ML-r²SCAN+U predicts that orthorhombic CuBiO(PO4) (No. 62) has a shear modulus of 42 GPa.
ML-r²SCAN+rVV10 predicts that Mg3Nb6O11(10-10) on a CdTe(111)B substrate, fit 2 (remark: this method failed a lab check) has a work of separation of 1.3 J/m².
ML-HSE06 with spin–orbit coupling predicts that AlAs0.5625Sb0.4375/In0.25Al0.75As0.75Sb0.25 on In0.5Al0.5As(110) (remark: this method failed a lab check) has a hole barrier from the first layer into the second of 0.0 eV.
ML-r²SCAN with HSE06 band edges predicts that Pd on V's site in SrPdV2O8 (I-4m2) (in the growth that favours it most) (remark: further charges may be stable) has a formation energy with Fermi level in mid gap of 3.1 eV.